ML estimates for possibly hypothetical materials (not first-principles results).

[ML-r2SCAN+rVV10 with HSE06 band edges] D8m V₅Si₃(110) on top of rhombohedral Bi₂Te₃(0001) (remark: this method failed a lab check): EF − Ev at the interface = 0.80 eV
[ML-r2SCAN+rVV10] Ce(111)/Mo-terminated SrMoO₃(001) interface (remark: this method failed a lab check): Wad (capped at 2γ_metal) = 2.64 J m-2
[ML-r2SCAN+U and HSE06] titanium(III) phosphate in Pmn2₁, #31: largest thickness-shear coupling k² = 2.0 %
[ML-DFT (r2SCAN)] Ag3W5O12F3 in R3m, (10-14) surface: directionally averaged tensile surface stress = 0.45 N/m
[ML-DFT (r2SCAN)] MgPt₂Zn in P4/mmm, #123: absorption cross section per particle volume (C_abs/V) for a small sphere immersed in water, 400 to 700 nm = 19.0 μm²/μm³
[ML-DFT (r2SCAN)] Nb₅CoNi₂Ge₄As₉ in R3m, #160: total magnetic moment per atom = 0.001 Bohr magnetons per atom
[ML-DFT (r2SCAN)] YRh2Al2 in P4/nmm: Im ε_inter at ħω = 1.25 eV = 28.3
[ML-DFT (r2SCAN)] Li8Pb3 in R-3m: DOS at the Fermi level (SOC included) = 0.216 per eV per atom
[ML-r2SCAN shifted to the HSE06 gap] CaPt(BiO3)2 in R-3: coefficient of direct absorption for 589 nm light = 0.0 per μm
[ML-DFT (r2SCAN)] YScCu12S12 in R-3m: cohesive energy = 4.13 eV per atom
[ML-DFT (r2SCAN)] RhGaSn₃ in C2/m, #12: R(633 nm) = 63.7 %
[ML-r2SCAN+rVV10] RbYTe₄ in C2/m, #12: vibrational free energy at 1000 K = -549 meV per atom
[ML-DFT (r2SCAN)] Hf₄NaC₂P in R3̄m, #166: R(550 nm) = 40.5 %
[ML-r2SCAN+rVV10] AgZnAlTe3 in Cm: constant-volume specific heat (Cv, 298 K) = 0.244 J/(g K)
[ML-r2SCAN+rVV10] Rb₂₀Ca₃Fe₂F₃₀ in P2/c, #13: conduction-band density-of-states effective mass = 0.49 m0
[ML-r2SCAN+rVV10 and r2SCAN] Sr₃As₄O₁₂I₂ in R3̄, #148: polaron-renormalised hole mass = 6.0 m0